Machine-learning estimates, not calculations

formula & symmetry & system & theory & remark & result \\
\hline
2H-WS2 & P63/mmc & Be on W's site next to Nb on W's site & ML-estimated DFT-HSE06 & shallow levels aren't counted & ε(2-/-) − E$_v$ 0.81 eV \\
α-Al$_2$O$_3$ & - & nearest-neighbor $\mathrm{Mg_{Al}}$–$\mathrm{P_{O}}$ pair & estimated DFT-HSE06 & shallow levels aren't counted & ε(5+/6+) − E$_v$ 0.21 eV \\
GaP & - & nearest-neighbor $\mathrm{Cl_{P}}$–$\mathrm{V_{P}}$ pair & surrogate DFT-HSE06 & shallow levels aren't counted & ε(-/0) − E$_v$ 1.52 eV \\
monoclinic HfO$_2$ & P2$_1$/c, monoclinic & nearest-neighbor $\mathrm{Ta_{Hf}}$–$\mathrm{C_{i}}$ pair & ML-DFT-HSE06 & shallow levels aren't counted & ε(3-/2-) − E$_v$ 5.41 eV \\
α-quartz SiO$_2$ & - & nearest-neighbor $\mathrm{As_{O}}$–$\mathrm{Cu_{i}}$ pair & ML-predicted DFT-HSE06 & shallow levels aren't counted & ε(0/+) − E$_v$ 3.11 eV \\
HfZrO4 & Pc & Be on Hf's site next to W on Hf's site, an ordered alloy & ML-estimated DFT-HSE06 & shallow levels aren't counted & ε(2-/-) − E$_v$ 3.91 eV \\
cubic diamond (C) & - & nearest-neighbor $\mathrm{W_{C}}$–$\mathrm{Mn_{i}}$ pair & ML-estimated DFT-HSE06 & shallow levels aren't counted & ε(+/2+) − E$_v$ 2 eV \\
InGaZnO$_4$ & P2/m, monoclinic & nearest-neighbor $\mathrm{Sr_{In}}$–$\mathrm{O_{i}}$ pair, ordered alloy phase & ML-estimated DFT-HSE06 & shallow levels aren't counted & ε(+/2+) − E$_v$ 0.09 eV \\
diamond cubic Si & Fd-3m & interstitial Co next to interstitial Fe & estimated DFT-HSE06 & shallow levels aren't counted & ε(+/2+) − E$_v$ 0.27 eV \\
wurtzite BeO & - & nearest-neighbor $\mathrm{B_{Be}}$–$\mathrm{S_{O}}$ pair & ML-DFT-HSE06 & shallow levels aren't counted & ε(-/+) − E$_v$ 7.06 eV \\
GaN & - & nearest-neighbor $\mathrm{Cd_{Ga}}$–$\mathrm{Cl_{i}}$ pair & estimated DFT-HSE06 & shallow levels aren't counted & ε(-/0) − E$_v$ 2.83 eV \\
sinoite (Si$_2$N$_2$O) & - & nearest-neighbor $\mathrm{In_{Si}}$–$\mathrm{Ta_{Si}}$ pair & surrogate DFT-HSE06 & shallow levels aren't counted & ε(2-/-) − E$_v$ 5.33 eV \\